the interface of PbHf0.5Ti0.5O3 with NaNb0.75Sb0.25O3, (001) orientation, at the in-plane lattice constant of YScO3 was studied in an ML model of a dielectric-dependent hybrid + spin-orbit coupling (remark: this method failed a lab check), where its valence-band edge of the first layer above that of the second layer equals 1.13 eV.
Within an ML model of a dielectric-dependent hybrid + spin-orbit coupling, K0.5Ag0.5NbO3/Ca0.5Pb0.5SnO3 on NdScO3(001) (remark: this method failed a lab check) is found to have a valence-band edge of the first layer above that of the second layer of -0.34 eV.
the interface of KTa0.5Nb0.5O3 with BiSc0.25In0.75O3, (001) orientation, at the in-plane lattice constant of PrScO3 was studied in an ML model of a dielectric-dependent hybrid + spin-orbit coupling (remark: this method failed a lab check), where its valence-band edge of the first layer above that of the second layer equals -0.67 eV.
Within an ML model of a dielectric-dependent hybrid + spin-orbit coupling, the interface of SrTiO3 with AgSbO3, (001) orientation, at the in-plane lattice constant of Ba0.5Pb0.5TiO3 (remark: this method failed a lab check) is found to have a valence-band edge of the first layer above that of the second layer of -0.33 eV.
Within an ML model of a dielectric-dependent hybrid + spin-orbit coupling, the interface of β-Al0.5In0.5GaO3 with β-(Al0.25Ga0.75)2O3, (010) orientation, at the in-plane lattice constant of β-AlIn0.25Ga0.75O3 (remark: this method failed a lab check) is found to have a valence-band edge of the first layer above that of the second layer of 0.17 eV.
the interface of Ca0.5Pb0.5Zr0.5Hf0.5O3 with KNbO3, (001) orientation, at the in-plane lattice constant of AgTa0.75Nb0.25O3 was studied in an ML model of a dielectric-dependent hybrid + spin-orbit coupling (remark: this method failed a lab check), where its valence-band edge of the first layer above that of the second layer equals 1.10 eV.
Within an ML model of a dielectric-dependent hybrid + spin-orbit coupling, the interface of Na0.5Ag0.5NbO3 with Y0.5Bi0.5ScO3, (001) orientation, at the in-plane lattice constant of BaZr0.5Ti0.5O3 (remark: this method failed a lab check) is found to have a valence-band edge of the first layer above that of the second layer of -0.13 eV.
Within an ML model of a dielectric-dependent hybrid + spin-orbit coupling, the interface of KTaO3 with Ba0.5Pb0.5Hf0.75Ti0.25O3, (001) orientation, at the in-plane lattice constant of NdScO3 (remark: this method failed a lab check) is found to have a valence-band edge of the first layer above that of the second layer of -0.72 eV.
Within an ML model of a dielectric-dependent hybrid + spin-orbit coupling, the interface of BaSn0.5Ge0.5O3 with Ba0.5Sr0.5TiO3, (001) orientation, at the in-plane lattice constant of BaSn0.5Ge0.5O3 (remark: this method failed a lab check) is found to have a valence-band edge of the first layer above that of the second layer of -0.41 eV.
Within an ML model of a dielectric-dependent hybrid + spin-orbit coupling, LaGaO3/SrHfO3 on PrScO3(001) (remark: this method failed a lab check) is found to have a valence-band edge of the first layer above that of the second layer of 0.53 eV.
the interface of PbTiO3 with CaZrO3, (001) orientation, at the in-plane lattice constant of KNbO3 was studied in an ML model of a dielectric-dependent hybrid + spin-orbit coupling (remark: this method failed a lab check), where its valence-band edge of the first layer above that of the second layer equals 1.52 eV.
Within an ML model of a dielectric-dependent hybrid + spin-orbit coupling, the interface of PbZr0.25Hf0.75O3 with SrHfO3, (001) orientation, at the in-plane lattice constant of SrHfO3 (remark: this method failed a lab check) is found to have a valence-band edge of the first layer above that of the second layer of 1.24 eV.
Within an ML model of a dielectric-dependent hybrid + spin-orbit coupling, the interface of β-AlGaO3 with β-AlIn0.25Ga0.75O3, (001) orientation, at the in-plane lattice constant of β-Al1.25Ga0.75O3 (remark: this method failed a lab check) is found to have a valence-band edge of the first layer above that of the second layer of -0.05 eV.
the interface of LaSc0.5Lu0.5O3 with AgSbO3, (001) orientation, at the in-plane lattice constant of AgNbO3 was studied in an ML model of a dielectric-dependent hybrid + spin-orbit coupling (remark: this method failed a lab check), where its valence-band edge of the first layer above that of the second layer equals -0.24 eV.
the interface of KTaO3 with SrSnO3, (001) orientation, at the in-plane lattice constant of SrTiO3 was studied in an ML model of a dielectric-dependent hybrid + spin-orbit coupling (remark: this method failed a lab check), where its valence-band edge of the first layer above that of the second layer equals 0.40 eV.
the interface of β-(Al0.375Ga0.625)2O3 with β-Y2O3, (010) orientation, at the in-plane lattice constant of β-Ga2O3 was studied in an ML model of a dielectric-dependent hybrid + spin-orbit coupling (remark: this method failed a lab check), where its valence-band edge of the first layer above that of the second layer equals 0.04 eV.
the interface of NaNbO3 with PbSnO3, (001) orientation, at the in-plane lattice constant of KNbO3 was studied in an ML model of a dielectric-dependent hybrid + spin-orbit coupling (remark: this method failed a lab check), where its valence-band edge of the first layer above that of the second layer equals -0.40 eV.
the interface of PbZr0.25Ti0.75O3 with NaSbO3, (001) orientation, at the in-plane lattice constant of SrTiO3 was studied in an ML model of a dielectric-dependent hybrid + spin-orbit coupling (remark: this method failed a lab check), where its valence-band edge of the first layer above that of the second layer equals 1.93 eV.
Within an ML model of a dielectric-dependent hybrid + spin-orbit coupling, the interface of K0.5Na0.5TaO3 with K0.5Ag0.5Ta0.25Nb0.75O3, (001) orientation, at the in-plane lattice constant of NdGaO3 (remark: this method failed a lab check) is found to have a valence-band edge of the first layer above that of the second layer of -0.77 eV.
Within an ML model of a dielectric-dependent hybrid + spin-orbit coupling, Ba0.5Pb0.5TiO3/Ba0.5Pb0.5SnO3 on SrTiO3(001) (remark: this method failed a lab check) is found to have a valence-band edge of the first layer above that of the second layer of 0.83 eV.
the interface of NaTa0.25Sb0.75O3 with SrZrO3, (001) orientation, at the in-plane lattice constant of PbHf0.75Zr0.25O3 was studied in an ML model of a dielectric-dependent hybrid + spin-orbit coupling (remark: this method failed a lab check), where its valence-band edge of the first layer above that of the second layer equals 0.14 eV.
Within an ML model of a dielectric-dependent hybrid + spin-orbit coupling, the interface of β-Al0.25In0.5Ga1.25O3 with β-(Al0.125Ga0.875)2O3, (001) orientation, at the in-plane lattice constant of β-AlIn0.25Ga0.75O3 (remark: this method failed a lab check) is found to have a valence-band edge of the first layer above that of the second layer of 0.20 eV.
the interface of PbTiO3 with BaSnO3, (001) orientation, at the in-plane lattice constant of KTaO3 was studied in an ML model of a dielectric-dependent hybrid + spin-orbit coupling (remark: this method failed a lab check), where its valence-band edge of the first layer above that of the second layer equals 1.69 eV.
the interface of AgNbO3 with LaScO3, (001) orientation, at the in-plane lattice constant of KNbO3 was studied in an ML model of a dielectric-dependent hybrid + spin-orbit coupling (remark: this method failed a lab check), where its valence-band edge of the first layer above that of the second layer equals 0.80 eV.